Approximate values: calculated results with some random noise added.

Next is Mnᵢ migration in rutile germanium(IV) oxide (triply positive, unpaired electrons: 4), where approximate r²SCAN puts the 3D migration energy Em (upper bound) at about 1.63 eV.
This section concerns an Al dopant on a Ti site complexed with a N dopant on an O site in anatase titanium(IV) oxide (I4₁/amd), whose pairing energy for (Al_{Ti}–N_{O})• formed from Al_{Ti}′ + N_{O}•• (isolated defects minus complex) in approximate HSE is 0.98 eV.
The approximate r2SCAN (VASP, relaxed) number for the segregation energy relative to the bulk of a-Ti₀.₅₀(Si,Ge)0.50/Si₀.₅Ge₀.₅ interface model 22 with Sb_Ge in plane 4 (site 3, first shell of 2 Ge and 2 Si) is about -0.27 eV.
We consider Ga on Sn's site next to Zn on Sn's site in rutile SnO2 (P42/mnm) (remark: the host may rearrange around Ga_Sn–Zn_Sn(-1)), for which the approximate HSE pairing energy for Fermi energy at mid-gap (isolated defects minus complex) is about 0.38 eV.
For reference, the approximate r2SCAN with HSE06 band edges hole Schottky barrier for the ZnO(0001̄)/LaNi₅ interface (remark: this method failed its lab check) is about 3.06 eV.
